Approximate values: calculated results with some random noise added.

If you need the binding energy (E_F = E_v + E_g/2, isolated defects minus complex) for a C atom occupying a B lattice site complexed with a Be atom occupying a B lattice site in hexagonal BN, approximate HSE gives about 1.57 eV.
With approximate HSE06+SOC, the conduction-band offset (In0.125Al0.6875Ga0.1875Sb minus AlSb) for the junction between AlSb and In0.125Al0.6875Ga0.1875Sb on GaSb(001) is about -0.11 eV.
Approximate r2SCAN+rVV10 with HSE06 band edges predicts the p-type Schottky barrier for the Sb(01-12)–1L arsenene interface (remark: this method failed a lab check: a barrier's change between two contacts, against spectra) to be about 1.9 eV.
For indium substituted for germanium or silicon at the interface of Si0.5Ge0.5 grown on Si(110) (1.19×10¹⁴ per cm²) (remark: the alloy is an ordered stand-in), the ΔE for impurity transfer (bulk Si → bulk Si0.5Ge0.5) at the approximate r²SCAN level of theory is about -0.26 eV.
For the double acceptor level (1-/2-) below E_c for a Sr atom occupying a La lattice site complexed with a Ca atom occupying a La lattice site in rhombohedral LaAlO3 (R-3c), the approximate HSE value is 4.70 eV.
What does approximate HSE give for the binding energy (neutral defects, isolated defects minus complex) of As on Te's site next to P on Te's site in zinc-blende CdTe (F-43m)? about 0.68 eV.
For the conduction-band offset (RuP2 minus Mg2SiO4) for RuP2(101)/Mg2SiO4(101), the approximate r2SCAN+rVV10 with HSE06 band edges value is about -2.9 eV.
If you need the activation energy of diffusion for In migration by the vacancy mechanism in W (Im-3m, bcc, on W's site, paired with a vacancy of W), approximate r²SCAN gives 4.52 eV.
The approximate HSE06+SOC conduction-band offset (Si0.125Ge0.875 minus Ge) for the junction between Ge and SiGe (Ge fraction 0.875) on Ge0.875Sn0.125(001) is 0.2 eV.
The approximate r²SCAN number for the interfacial segregation energy relative to bulk AlN of Se in place of N at the interface of AlN on GaN(0001) (2.85×10¹⁴ per cm²) is -0.90 eV.
In the case of Sc_Al, Sc_Ga or Sc_In at the In0.5Al0.5P/In0.5Ga0.5P(001) interface (1.55×10¹⁴ per cm²), the site energy when replacing gallium in the second atomic layer of In0.5Ga0.5P, with the main interface site taken as zero from approximate HSE is about 0.05 eV.
Evaluating the transition level (0/2-) above E_v for Sn on Hf's site next to W on Hf's site in monoclinic HfO2 (P21/c) with approximate HSE gives 4.6 eV.
Next is Al on Zr's site next to Sc on Hf's site in HfZrO4 (Pc, an ordered alloy) (remark: the host may rearrange around Al_Zr–Sc_Hf(0); Al_Zr–Sc_Hf can rearrange into a lower defect), where approximate HSE puts the binding energy (neutral defects, isolated defects minus complex) at 1.12 eV.
Within the approximate PBE0 approximation, the binding energy (Mg_Al[1-] + V_N[2+] -> (Mg_Al-V_N)[1+], isolated defects minus complex) for Mg on Al's site next to a vacancy of N in wurtzite AlN (P63mc) takes the value 1.96 eV.
For an Al vacancy complexed with a La atom occupying an Al lattice site in α-Al2O3 (R-3c) (remark: La_Al–v_Al(-3) may not be converged; La_Al–v_Al can rearrange into a lower defect), the transition level (1-/3-) above E_v at the approximate HSE level of theory is 2.42 eV.
Going by approximate r²SCAN, the minimum computed energy of the pair at 4.33 Å relative to the pair at its shortest separation (total charge -2) for a Zn atom occupying an Al lattice site complexed with a N atom occupying an O lattice site in sapphire (Al2O3) should be about -0.29 eV.
